Q: What does ML-BEEF-vdW, on RPBE's structures give for the (100) Sc5Ge2Ag2 surface in Cmce, no. 64?
A: The ΔE_ads of O* (DFT, BEEF-vdW) is -3.18 eV.

Task: estimate the ML model of the study of adsorption in HSE06 (starting from r2SCAN's structures) result for the (111) VRu surface in Cmmm, no. 65.
Answer: energy of adsorption of NH3 from the Heyd–Scuseria–Ernzerhof (HSE06) functional -1.16 eV

Task: estimate the ML-RPBE result for the (110) Ni3P-type Ta3Ge surface.
Answer: DFT-RPBE adsorption energy E_ads of H -0.86 eV

Q: What does an ML model of the study of adsorption in HSE06 (starting from r2SCAN's structures) give for the (103) LaPd2ZnTi4 surface in Immm, no. 71?
A: The E_ad of H using HSE06 is -1.06 eV.